Estimates from a network trained on simulations for known or invented materials:

Task: estimate the ML-r²SCAN result for MnFeCo₄ [Cmmm].
Answer: reflectance at 633 nm 56 %

Task: estimate the ML-r²SCAN result for InW₇ [P4/mmm].
Answer: reflectance at 633 nm 57 %

Q: What does ML-r²SCAN give for NaCu₂Ga₃ [Cmcm]?
A: The reflectance at 633 nm is 63 %.

Task: estimate the ML-r²SCAN result for ZrPt₄Zn₅ [P4/mmm].
Answer: reflectance at 633 nm 64 %

Q: What does ML-r²SCAN give for Ni₉MgP₂ [P6₁22]?
A: The reflectance at 633 nm is 61 %.

Q: What does ML-r²SCAN give for Ba₅In₂Ge₄ [P4/ncc]?
A: The reflectance at 633 nm is 44 %.

Task: estimate the ML-r²SCAN result for La₂Pt₂In [Cmmm].
Answer: reflectance at 633 nm 48 %

Q: What does ML-r²SCAN give for YSc3Te5S [C2/m]?
A: The reflectance at 633 nm is 39 %.

Q: What does ML-r²SCAN give for Hf₁₈Au₂BrO₃ [P-31c]?
A: The reflectance at 633 nm is 53 %.

Task: estimate the ML-r²SCAN result for AcLaCu₂Si₇GeP₁₁ [P3].
Answer: reflectance at 633 nm 36 %

Task: estimate the ML-r²SCAN result for ZrYPd14 [P4/mmm].
Answer: reflectance at 633 nm 58 %

Task: estimate the ML-r²SCAN result for YPd₇As₂ [I4/mmm].
Answer: reflectance at 633 nm 53 %